{"formula": "lanthanum (111) on zirconia (210) (polar orthorhombic hafnia type)", "xc": "ML-r2SCAN+rVV10", "remark": "this method failed a lab check", "interfacial cleavage energy [J/m^2]": 1.74}
{"formula": "MgBeZn₂S₄", "sg": "I4̄", "xc": "ML-r2SCAN meta-GGA", "directionally averaged lattice thermal conductivity κl at 300 K for a monoisotopic composition (Peierls–Boltzmann equation, r2SCAN) [W/(m·K)]": 16.2}
{"formula": "a-Si₀.₇₂Ti₀.₂Y₀.₀₈O₁.₉₆", "xc": "ML-r2SCAN+rVV10", "remark": "a learned potential made the glass", "formation energy per atom [eV/atom]": -3.10}
{"formula": "Rb4BaBr6", "sg": "Cmcm", "xc": "ML-r2SCAN+rVV10", "heat of formation [eV/atom]": -2.14}
{"formula": "MnRh5Zn4", "sg": "P4/mmm", "xc": "ML-r2SCAN meta-GGA", "estimated Eg [eV]": 0.00}
{"formula": "Ir", "sg": "Fm3̄m", "case": "Ni as a dilute alloying solute", "xc": "ML-r2SCAN meta-GGA", "dissolution energy from the elemental solute [eV]": 0.22}
{"formula": "La₁₇Sm", "sg": "Cmmm", "xc": "ML-r2SCAN meta-GGA", "remark": "4f levels left out", "estimated Eg [eV]": 0.00}
{"formula": "ordered BaSr₁.₅Ca₀.₅FeF₈", "sg": "P1̄", "xc": "ML-r2SCAN meta-GGA", "hole effective mass mp* [m_e]": 48}
{"formula": "Na2MgSiB3Se7", "sg": "C2", "xc": "ML-r2SCAN meta-GGA", "modulus of rigidity (G) [GPa]": 15.6}
{"formula": "sodium (110) on antifluorite-type lithium oxide (110)", "xc": "ML-r2SCAN+rVV10 with HSE06 band edges", "electron Schottky barrier [eV]": 2.68}
{"formula": "Sr₃Ga₂Pt₂", "sg": "C2/m", "xc": "ML-r2SCAN+rVV10", "heat of formation [eV/atom]": -0.79}
{"formula": "BaGd₂PIrS₅", "sg": "C2/m", "case": "temperature: 300", "xc": "ML-r2SCAN+rVV10", "directionally averaged lattice thermal conductivity κl at 300 K for a monoisotopic composition (Peierls–Boltzmann equation, r2SCAN) [W/(m·K)]": 1.57}
{"formula": "Y₃Rh₄Ga₂", "sg": "P6̄m2", "xc": "ML-r2SCAN, from the Fermi surface", "mean plasma energy ħω_p [eV]": 3.45}
{"formula": "lanthanum aluminate/KₓAg₁₋ₓTaO₃ (x = 0.5) grown on AgNbO₃(001)", "xc": "an ML model of a dielectric-dependent hybrid with spin–orbit coupling", "remark": "this method failed a lab check", "ΔEc (K₀.₅Ag₀.₅TaO₃ relative to LaAlO₃) [eV]": -1.64}
{"formula": "Cu₂CdSiTe₄", "sg": "I4̄2m", "case": "Zn_Cu", "xc": "ML-r2SCAN+rVV10 with HSE06 band edges", "remark": "further charges may be stable", "acceptor ionization energy (0/-) [eV]": 1.35}
{"formula": "ordered Ga₀.₅Al₀.₅Sb", "sg": "R3m", "case": "Alᵢ", "xc": "ML-r2SCAN+rVV10 with HSE06 band edges", "remark": "further charges may be stable", "charge-state transition level (+/0) referenced to the VBM [eV]": 1.05}